# Neural-network predictions for known or invented materials (not first-principles results)

With ML-DFT (r2SCAN), we obtain for cubic Y3EuS6 [Ia-3] a vibrational free energy at 298 K of -14 meV atom⁻¹. With ML-DFT (r2SCAN), we obtain for SnMo2O8 [P-31c] a vibrational free energy at 298 K of 42 meV atom⁻¹. With ML-DFT (r2SCAN), we obtain for orthorhombic ScAl3Zn2O8 [Aem2] a vibrational free energy at 298 K of 60 meV atom⁻¹. Calculations on cubic La3ScS6 [Ia-3] with ML-DFT (r2SCAN) yield a vibrational free energy at 298 K of -19 meV atom⁻¹. Calculations on monoclinic TaSe3 [P21/m] with ML-r2SCAN+rVV10 yield a vibrational free energy at 298 K of -25 meV atom⁻¹. With ML-r2SCAN+rVV10, we obtain for K2PrCl5 [Pnma] a vibrational free energy at 298 K of -37 meV atom⁻¹. With ML-r2SCAN+rVV10, we obtain for rhombohedral MgMnIn4Se8 [R3m] a vibrational free energy at 298 K of -39 meV atom⁻¹. Calculations on hexagonal Bi2V3Ru [P63/mmc] with ML-DFT (r2SCAN) yield a vibrational free energy at 298 K of -31 meV atom⁻¹.